According to ML-r²SCAN with HSE06 band edges, a vacancy on the Zr sublattice in Ca4Zr3GeO12 in Pnma, #62 (in the growth that favours it most) (remark: further charges may be stable) has a formation energy with Fermi level in mid gap of 2.24 eV.
According to ML-r²SCAN with HSE06 band edges, a vacancy on the Ge sublattice in KZnAgGeS4 in R3, #146 (in the growth that favours it most) (remark: further charges may be stable) has a formation energy with Fermi level in mid gap of 2.01 eV.
At the ML model of the study of a defect (r²SCAN, against HSE06's band edges) level, H at an interstitial site in ZrO2 in I4_1/amd, #141 (remark: further charges may be stable) shows a defect's formation energy in mid-gap, under the growth that favours it of 0.50 eV.
According to ML-r²SCAN with HSE06 band edges, a Hf-on-Ca substitution in Ca3AlP3 in Pnma, #62 (in the growth that favours it most) (remark: further charges may be stable) has a formation energy with Fermi level in mid gap of 0.60 eV.
At the ML-r²SCAN with HSE06 band edges level, a Hg-on-Ta substitution in Sr2AlTaO6 in I4/m, #87 (in the growth that favours it most) (remark: further charges may be stable) shows a formation energy with Fermi level in mid gap of 1.24 eV.
According to an ML model of the study of a defect (r²SCAN, against HSE06's band edges, with one trapped carrier's self-interaction removed), an Ir-on-S substitution in K2PdSi5S12 in P4/n, #85 (remark: further charges may be stable) has a defect's formation energy in mid-gap, under the growth that favours it of 3.53 eV.
At the ML model of the study of a defect (r²SCAN, against HSE06's band edges) level, Cu at an interstitial site in Dy2SiS5 in P2_1/c, #14 (remark: further charges may be stable) shows a defect's formation energy in mid-gap, under the growth that favours it of 0.83 eV.
At the ML-r²SCAN with HSE06 band edges level, a Si-on-N substitution in AlN in P6_3mc, #186 (in the growth that favours it most) (remark: further charges may be stable) shows a formation energy with Fermi level in mid gap of 6.11 eV.